Surrogate-model predictions for materials that may not exist.

When a (10-1)-oriented surface of BeCaBa2O4 (P2_1/c) is calculated with ML-r2SCAN+U, the ionization potential is 3.52 eV.